Output of a DFT surrogate.

ML-r2SCAN run on Cr4CoAlB4 (Pmm2) finished: formation energy = -0.36 eV/atom
ML-r2SCAN run on La2PdPt3Se4 (P3m1) finished: estimated band gap = 0.00 eV